Machine-learning estimates, not calculations

* trigonal Ti2O(01-11) covered by antifluorite Ir2P(111): ML-predicted r2SCAN+rVV10 work of separation 3.9 J/m2
* trigonal GeO2(01-11) covered by cubic LaN(100): ML-predicted r2SCAN+rVV10 work of separation 2.14 J/m2
* CsCl-type TbMg(100) covered by tetragonal TiAl3(101): ML-predicted r2SCAN+rVV10 work of separation 2.71 J/m2
* orthorhombic LaInO3(100) covered by tetragonal MnGa(001): ML-predicted r2SCAN+rVV10 (remark: this method failed a lab check: work of separation) work of separation 2.25 J/m2
* R-3m B6P(0001) on P-3m1 Sm2O2S(0001): ML-predicted r2SCAN+rVV10 work of separation 2.41 J/m2
* cubic LuMg(100) covered by trigonal Sb2Te(0001): ML-predicted r2SCAN+rVV10 work of separation 2.77 J/m2
* R-3m Sb(0001) on Cmc21 MoP2(111): ML-predicted r2SCAN+rVV10 work of separation 0.83 J/m2
* trigonal TiS2(0001) covered by body-centered cubic Nb(110): ML-predicted r2SCAN+rVV10 (remark: this method failed a lab check: work of separation) work of separation 3.14 J/m2
* tetragonal Zr2Si(101) covered by cubic Laves phase YRh2(100): ML-predicted r2SCAN+rVV10 work of separation 4.23 J/m2
* tetragonal LaOBr(001) covered by rhombohedral Y2C(10-14): ML-predicted r2SCAN+rVV10 (remark: this method failed a lab check: work of separation) work of separation 0.51 J/m2
* hexagonal close-packed Lu(0001) covered by monoclinic Co2Al9(001): ML-predicted r2SCAN+rVV10 work of separation 3.21 J/m2
* face-centered cubic Al(110) covered by orthorhombic Cr3C2(100): ML-predicted r2SCAN+rVV10 work of separation 3.94 J/m2
* orthorhombic ScGe(010) covered by TaN(10-10) (P-6m2): ML-predicted r2SCAN+rVV10 work of separation 1.99 J/m2
* orthorhombic IrSi(011) covered by face-centered cubic Pd(111): ML-predicted r2SCAN+rVV10 work of separation 3.69 J/m2
* Pm-3m TiRe(100) on Im-3m V(100): ML-predicted r2SCAN+rVV10 work of separation 8.88 J/m2
* monoclinic As2Te3(001) covered by rhombohedral Ni3Se2(01-12): ML-predicted r2SCAN+rVV10 (remark: this method failed a lab check: work of separation) work of separation 0.29 J/m2
* cubic TiW(111) [bcc (111)] covered by cubic TaIr3(110): ML-predicted r2SCAN+rVV10 work of separation 6.7 J/m2
* hexagonal Tc(10-11) covered by cubic SrHg(111): ML-predicted r2SCAN+rVV10 work of separation 2.4 J/m2
* tetragonal NbRu(101) covered by TaN(10-11) (P-62m): ML-predicted r2SCAN+rVV10 work of separation 4.03 J/m2
* cubic SrO(100) covered by tetragonal TiGa3(112): ML-predicted r2SCAN+rVV10 (remark: this method failed a lab check: work of separation) work of separation 1.22 J/m2
* Pbcn W2C(101) on P6/mmm TaB2(10-12): ML-predicted r2SCAN+rVV10 work of separation 4.77 J/m2
* rhombohedral Sr2NI(11-20) covered by orthorhombic CaAg(010): ML-predicted r2SCAN+rVV10 (remark: this method failed a lab check: work of separation) work of separation 0.75 J/m2
* hexagonal La(0001) covered by face-centered cubic Pt(100): ML-predicted r2SCAN+rVV10 work of separation 4.83 J/m2
* Fd-3m SrPd2(100) on P-6m2 LiPd(10-10): ML-predicted r2SCAN+rVV10 work of separation 2.4 J/m2